Surrogate-model predictions for possibly hypothetical materials:

rhombohedral Ca5CdNiSe7 in R3m, No. 160, cadmium interstitial migration, ion charge: 1, path: the easiest by ML-r2SCAN+rVV10 on a learned potential's paths -> diffusion energy barrier 0.45 eV